These calculated values have been blurred a little, so none is exact.

Within the approximate r2SCAN approximation, the unrelaxed W_sep for a crystalline tantalum carbide electrode on a-HfO2 (remark: a learned potential made the glass) takes the value about 1.53 J m⁻².
The unrelaxed W_sep obtained with approximate r2SCAN for a largely disordered Sc3Ti electrode on a-Al2O3, with 2 O/nm² at the interface (remark: a learned potential made the glass) is 4.7 J m⁻².
For crystalline W3TaN4 on amorphous Al2O3 with 2 O/nm² between them (remark: a learned potential made the glass), approximate r2SCAN gives the unrelaxed W_sep as 1.36 J m⁻².
What does approximate r²SCAN+rVV10 give for the unrelaxed work of adhesion of a nickel disilicide (111) contact to 1L-MoSSe (S side down)? about 0.4 J m⁻².
Question: For a Ru3Zr electrode on a-SiO2 (remark: a learned potential made the glass), what is the unrelaxed W_sep in approximate r2SCAN? Answer: 1.5 J m⁻².
The approximate r2SCAN unrelaxed W_sep for a largely disordered Y3Ni electrode on a-ZrO2, with 2 O/nm² at the interface (remark: a learned potential made the glass) is about 4.4 J m⁻².
In the case of AgCd on amorphous Al2O3 (remark: a learned potential made the glass), the unrelaxed W_sep from approximate r2SCAN is 0.59 J m⁻².
This section concerns crystalline Ta3WN4 on amorphous HfO2 with 4.5 O/nm² between them (remark: a learned potential made the glass), whose unrelaxed W_sep in approximate r2SCAN is about 3.2 J m⁻².
